Learned estimates of DFT results (not simulated directly):

ML-r2SCAN+rVV10 run on I41/amd Mg2NF(001) on Fm-3m ZrO2(111) (remark: this method failed a lab check) finished: work of separation = 1.15 J/m²
ML-r2SCAN+rVV10 run on Fm-3m PbTe(100) on F-43m GaAs(110) (remark: this method failed a lab check) finished: work of separation = 0.38 J/m²
ML-r2SCAN+rVV10 run on film of hexagonal Ru(101̄1) on cubic ScPtSb(110) (remark: this method failed a lab check) finished: work of separation = 3.42 J/m²
ML-r2SCAN+rVV10 run on film of SiC(110) (F4̄3m) on cubic PbSe(100) (remark: this method failed a lab check) finished: work of separation = 1.26 J/m²